| compound | symmetry | case | functional | remark | result |
|---|---|---|---|---|---|
| MgZn5Be4O10 | Cm | (010) surface | ML-r2SCAN | - | ionization energy 6.04 eV |
| K8Ga6Si7O26 | Cm, monoclinic | - | ML-r2SCANh | - | estimated band-gap energy 4.84 eV |
| RaTl2O4 | P6_322, hexagonal | - | ML-r2SCAN | - | bulk modulus 81 GPa |
| Cr4As2Se3 | P-3m1, trigonal | (0001) facet | ML-r2SCAN+rVV10 | - | γ_surf 0.18 J/m² |
| Ti(0001)/monolayer MoSe2 | - | - | ML-r2SCAN+rVV10 | - | work of adhesion W_adh for rigid separation 1.97 J/m² |
| Ti3Rh5 on ZnSe(110) | - | - | ML-r2SCAN | - | energy per unit interface area 0.98 J/m² |
| NCu deposited on amorphous HfO2 | - | - | ML-r2SCAN | a learned potential made the glass | work of adhesion W_ad for rigid separation 1.47 J/m² |
| In0.1875Al0.125Ga0.6875Sb–In0.6875Al0.3125As0.75Sb0.25 heterointerface, (001) orientation, at the in-plane lattice constant of InAs0.625Sb0.375 | - | - | ML-HSE06 + SOC | this method failed a lab check | valence band discontinuity ΔE_v (positive if higher in In0.1875Al0.125Ga0.6875Sb) 0.33 eV |
| BiAlO3/Na0.5Ag0.5SbO3 on SrTiO3(001) | - | - | an ML model of a dielectric-dependent hybrid + SOC | this method failed a lab check | valence band discontinuity ΔE_v (positive if higher in BiAlO3) -0.06 eV |
| CdTe(001) with a ScGa overlayer | - | - | ML-r2SCAN with HSE06 band edges | this method failed a lab check | electron Schottky barrier 0.31 eV |
| LiIn5S8 | F-43m, cubic | - | ML-G0W0 with spin-orbit coupling | - | estimated band-gap energy 1.71 eV |
| W3N5 | Cmcm, orthorhombic | - | ML-r2SCAN | - | modulus of rigidity (G) 143 GPa |
| InTi3 | I4/mmm, tetragonal | - | ML-r2SCAN | - | modulus of rigidity (G) 56 GPa |
| MnHf3N4 | Cmmm | - | ML-r2SCAN | - | ΔE_f -1.63 eV atom⁻¹ |
| K2U(PO4)2 | R-3m, rhombohedral | (0001) facet, from the bulk band edges | ML-HSE06 | - | ionization energy 4.43 eV |
| Pb2SnSI4 | Cmcm, orthorhombic | (010) facet | ML-r2SCAN | - | ionization energy 5.83 eV |